ML estimates for real and hypothetical materials

With ML-HSE06 on a learned potential's paths, we obtain for S vacancy (V_S) diffusion in TbGdAg2SeS3 in C2/c (ion charge: -2, path: the easiest) an activation barrier for hopping of 1.10 eV.